Estimates for ideal, clean interfaces

At the surrogate r2SCAN+rVV10 level, P-31m Ta2N(11-2-1) on P63/m Nb3Te4(10-10) shows a work of separation of 1.8 J/m2.
At the surrogate r2SCAN+rVV10 level, Im-3m W(100) on Pnma TiSi(001) shows a work of separation of 4.9 J/m2.
According to surrogate r2SCAN+rVV10, PdCoO<sub>2</sub>(01-12)/CaAg(001) has a work of separation of 2.2 J/m2.
At the surrogate r2SCAN+rVV10 level, LaCuOS(101)/LaLuO<sub>3</sub>(111) shows a work of separation of 1.4 J/m2.
According to surrogate r2SCAN+rVV10, P63/mmc Os(0001) on Pm-3m CsPbF3(100) (remark: this method failed a lab check: work of separation) has a work of separation of 0.9 J/m2.
At the surrogate r2SCAN+rVV10 level, ZrGe(010)/t-HfO<sub>2</sub>(001) (remark: this method failed a lab check: work of separation) shows a work of separation of 1.8 J/m2.
At the surrogate r2SCAN+rVV10 level, P-62m SrAs(10-10) on C2/m BiS2(10-1) shows a work of separation of 1.2 J/m2.
According to surrogate r2SCAN+rVV10, hexagonal La(0001)/TaO<sub>2</sub>(100) has a work of separation of 1.9 J/m2.
At the surrogate r2SCAN+rVV10 level, ZnGa<sub>2</sub>O<sub>4</sub>(100)/ZrCoBi(100) shows a work of separation of 2.4 J/m2.
According to surrogate r2SCAN+rVV10, Ti<sub>3</sub>AlN(110)/KNbO<sub>3</sub>(100) (remark: this method failed a lab check: work of separation) has a work of separation of 1 J/m2.
According to surrogate r2SCAN+rVV10, Pm-3m TmIn3(100) on I4/mmm OsAl2(001) (remark: this method failed a lab check: work of separation) has a work of separation of 2.6 J/m2.
According to surrogate r2SCAN+rVV10, BiS<sub>2</sub>(10-1)/ZnGa<sub>2</sub>O<sub>4</sub>(100) has a work of separation of 1.4 J/m2.
At the surrogate r2SCAN+rVV10 level, VB(010)/ThTe(110) shows a work of separation of 2.7 J/m2.
At the surrogate r2SCAN+rVV10 level, Ni<sub>3</sub>C(01-12)/CaAg(010) shows a work of separation of 2.9 J/m2.
At the surrogate r2SCAN+rVV10 level, Ni<sub>2</sub>B(211)/Pt(110) shows a work of separation of 4.2 J/m2.
At the surrogate r2SCAN+rVV10 level, Na(110)/MoO<sub>2</sub>(−101) (remark: this method has passed no lab check, and failed one on pairs that react) shows a work of separation of 1.4 J/m2.
According to surrogate r2SCAN+rVV10, R-3m Ba2PCl(10-14) on Pbam Pb3O4(110) has a work of separation of 0.8 J/m2.
At the surrogate r2SCAN+rVV10 level, Ca(001) on RuO2(110) (rutile structure) (remark: this method has passed no lab check, and failed one on pairs that react) shows a work of separation of 3.7 J/m2.
According to surrogate r2SCAN+rVV10, MgCu<sub>2</sub>(110)/β-Co(110) has a work of separation of 3.8 J/m2.
At the surrogate r2SCAN+rVV10 level, TiIr<sub>3</sub>(111)/Pt(100) shows a work of separation of 4.9 J/m2.
At the surrogate r2SCAN+rVV10 level, Pt<sub>3</sub>Si(10-1)/hexagonal NbN(10-11) shows a work of separation of 4.2 J/m2.
At the surrogate r2SCAN+rVV10 level, Pt(100)/TiAlN<sub>2</sub>(001) [rock salt (100)] shows a work of separation of 3.9 J/m2.
According to surrogate r2SCAN+rVV10, ZrTe(10-11)/MgCl<sub>2</sub>(0001) (remark: this method failed a lab check: work of separation) has a work of separation of 0.4 J/m2.
At the surrogate r2SCAN+rVV10 level, Pm-3m NbIr3(110) on Pmn21 Ag3PS4(100) (remark: this method failed a lab check: work of separation) shows a work of separation of 2.5 J/m2.